Estimates for ideal, clean interfaces

Crystal & Method & Remark & Result \\
\hline
Zr3Te(110) covered by TiAl3(001) & ML-predicted r2SCAN+rVV10 & - & ideal work of separation (W_sep) 3.76 J/m^2 \\
Al(111) on Mo-ended Mo3Si(001) (A15 structure) & ML-predicted r2SCAN+rVV10 & this method has passed no lab check, and failed one on pairs that react & separation work 3.39 J/m^2 \\
ScF3(100) covered by InN(10-10) & ML-predicted r2SCAN+rVV10 & - & ideal work of separation (W_sep) 0.98 J/m^2 \\
NdPO4(001) covered by CuRhO2(10-14) & ML-predicted r2SCAN+rVV10 & - & ideal work of separation (W_sep) 1.04 J/m^2 \\
LuN(100) covered by BaNiO3(11-20) & ML-predicted r2SCAN+rVV10 & - & ideal work of separation (W_sep) 1.43 J/m^2 \\
Ag2SO4(011) covered by LaYO3(001) & ML-predicted r2SCAN+rVV10 & - & ideal work of separation (W_sep) 1.26 J/m^2 \\
Fm-3m Cu(110) on Pnma InSbS3(001) & ML-predicted r2SCAN+rVV10 & this method failed a lab check: work of separation & ideal work of separation (W_sep) 1.5 J/m^2 \\
K(110) on SrSnO3(001) (orthorhombic perovskite structure) & ML-predicted r2SCAN+rVV10 & this method failed a lab check: a work of adhesion's change between two substrates & separation work 1.4 J/m^2 \\
V5Si3(100) covered by MoB(001) & ML-predicted r2SCAN+rVV10 & - & ideal work of separation (W_sep) 4.57 J/m^2 \\
Fd-3m HfMo2(111) on Pm-3m LaZn(110) & ML-predicted r2SCAN+rVV10 & - & ideal work of separation (W_sep) 3.44 J/m^2 \\
Cr5B3(001) covered by Pa(110) & ML-predicted r2SCAN+rVV10 & - & ideal work of separation (W_sep) 5.08 J/m^2 \\
β-W(111) covered by hexagonal C(0001) & ML-predicted r2SCAN+rVV10 & - & ideal work of separation (W_sep) 1.08 J/m^2 \\
Hf3Te2(001) covered by NiS(11-20) & ML-predicted r2SCAN+rVV10 & - & ideal work of separation (W_sep) 0.46 J/m^2 \\
monoclinic Ga2O3(100) covered by Co2AlSi2(11-20) & ML-predicted r2SCAN+rVV10 & this method failed a lab check: work of separation & ideal work of separation (W_sep) 0.63 J/m^2 \\
R-3m NaInSe2(11-20) on P4/nmm LaOF(100) & ML-predicted r2SCAN+rVV10 & - & ideal work of separation (W_sep) 0.97 J/m^2 \\
P213 PdGa(100) on R-3m B(01-12) & ML-predicted r2SCAN+rVV10 & this method failed a lab check: work of separation & ideal work of separation (W_sep) 3.12 J/m^2 \\
Co(0001)/B-terminated ScB2(11−21) & ML-predicted r2SCAN+rVV10 & this method has passed no lab check, and failed one on pairs that react & separation work 4.62 J/m^2 \\
Im-3m Nb(110) on Fm-3m LaH2(111) & ML-predicted r2SCAN+rVV10 & - & ideal work of separation (W_sep) 2.05 J/m^2 \\
Fd-3m MgCu2(100) on I4/mcm Mo2B(001) & ML-predicted r2SCAN+rVV10 & - & ideal work of separation (W_sep) 3.32 J/m^2 \\
Ag(001) on NaCl(001) (rock salt structure) & ML-predicted r2SCAN+rVV10 & this method failed a lab check: a work of adhesion's change between two substrates & separation work 0.39 J/m^2 \\
TiSi2(111) (Fddd) covered by Na(110) & ML-predicted r2SCAN+rVV10 & - & ideal work of separation (W_sep) 1.17 J/m^2 \\
Au(111) on ZrSi(111) (FeB structure) & ML-predicted r2SCAN+rVV10 & this method has passed no lab check, and failed one on pairs that react & separation work 2.77 J/m^2 \\
Nb2AlC(0001) covered by Nb2GaC(0001) & ML-predicted r2SCAN+rVV10 & - & ideal work of separation (W_sep) 5.9 J/m^2 \\
Co2AlSi2(0001) covered by Ag(100) & ML-predicted r2SCAN+rVV10 & - & ideal work of separation (W_sep) 2.09 J/m^2 \\
InTe(110) covered by Nb5Si3(110) & ML-predicted r2SCAN+rVV10 & - & ideal work of separation (W_sep) 2.55 J/m^2 \\
Fe4N(110) covered by HoMg(110) & ML-predicted r2SCAN+rVV10 & - & ideal work of separation (W_sep) 3.62 J/m^2 \\
MgTe(11-20) covered by YB12(110) & ML-predicted r2SCAN+rVV10 & this method failed a lab check: work of separation & ideal work of separation (W_sep) 1.25 J/m^2 \\
Cmce CoGe2(111) on Im-3m Na(100) & ML-predicted r2SCAN+rVV10 & - & ideal work of separation (W_sep) 1.33 J/m^2 \\
rhombohedral Al2O3(01-12) covered by Li3Sb(111) & ML-predicted r2SCAN+rVV10 & - & ideal work of separation (W_sep) 1.07 J/m^2 \\
PrCd(110) covered by PtSn(10-11) & ML-predicted r2SCAN+rVV10 & - & ideal work of separation (W_sep) 2.73 J/m^2 \\
ScAs(100) covered by LaCuO3(01-12) & ML-predicted r2SCAN+rVV10 & - & ideal work of separation (W_sep) 4.5 J/m^2 \\
Pm-3m TiTc(110) on C2/c ZnSiO3(110) & ML-predicted r2SCAN+rVV10 & this method failed a lab check: work of separation & ideal work of separation (W_sep) 2.05 J/m^2 \\